Estimates, from a fitted model

For each compound: ML-estimated bulk modulus B [GPa]; ML-estimated atomic volume [Å³]; ML-estimated thermal conductivity k [W/(m K)]; ML-estimated hardness H [GPa]; ML-estimated Young's modulus [GPa]
Li5W3 52 16.86 22.3 2.3 69
AlBaO2 90 16.29 5.6 6.3 102
BeSb 71 19.03 14.8 4.9 125
CoNbSi 220 13.44 10.8 12 331
AlCoNi 171 11.66 23.8 5.0 200
EuNO3 63 13.26 2.92 3.4 67
C12Fe4Rb 114 11.28 17.6 13 159
dimanganese nitride (Mn2N) 144 10.34 10.5 9 220
OsP 263 13.68 19.0 13 307
As5GaNi2Sr4 56 23.9 6.1 4.3 78
Hf3Si 135 19.61 5.6 11 192
K2.4Rb0.6Ta3Si2O13 114 13.90 1.78 7.9 167
Na0.85Li0.15H9C4O7 17.4 9.19 1.70 1.2 25.2
LaO2 146 14.99 6.0 6.3 162
AsBiSe3 37.9 26.1 0.62 0.9 43.2
Bi2MgS4 41.3 24.7 1.01 1.5 51
Zn0.485Mg0.485Sb2 41.6 29.4 1.90 2.6 54
cubic Ge7Ru3 (Im-3m, No. 229) 157 15.82 5.3 6.9 168
Nb2O9Pb4 41.5 16.79 1.31 2.7 55
Fe2Sb 105 15.37 7.0 3.1 84
DyO4Sb 162 12.74 5.6 7.0 180
cubic Cu0.5Tl0.5 (Fm-3m, No. 225) 57 19.24 41.7 1.2 45.7
Br2Tm 21.9 30.0 1.67 1.3 30.9
Mg2O4Pb 137 11.75 5.7 7.3 165
Cd0.15Mg0.85O 151 9.93 7.3 7.8 250
ScAs3O9 50.1 13.91 5.1 5.9 85
AsBrO 15.7 22.8 1.82 1.1 25.9
Ga5Pt 95 17.16 23.2 3.9 120
GeTe0.0276S0.8924 34.2 21.3 1.42 1.5 47.4
K0.1Cs0.9Cl 17.8 36.4 0.65 0.24 22.2
Co3Hf 179 12.90 31.1 4.6 166
LaCr0.2Co0.8O3 143 12.08 2.28 7.3 146